Estimated by a model fitted to DFT

estimated r2SCAN+rVV10 gives an As2Te3 (001)/LiI (111) junction a work of separation of 0.3 J m⁻².
estimated r2SCAN+rVV10 predicts that Cmcm ZrSi2(001) on P6/mmm YSi2(11-20) has a work of separation of 1.7 J m⁻².
estimated r2SCAN+rVV10 predicts that P-3m1 Rb2PtC2(10-10) on R-3c LaAlO3(01-12) has a work of separation of 1.5 J m⁻².
estimated r2SCAN+rVV10 predicts that Pnnm PtGe2(101) on Pm-3m ScPd3(100) has a work of separation of 3.1 J m⁻².